compound  symmetry  system  method  remark  result
strontium tungstate  I41/a  hydrogen in an interstitial position  ML-r2SCAN with HSE06 band edges  further charges may be stable  acceptor level (0/−) above Ev 4.64 eV
Ir8Cu  I4/mmm  (105) surface  ML-r2SCAN+rVV10  -  E_vac − EF 5.42 eV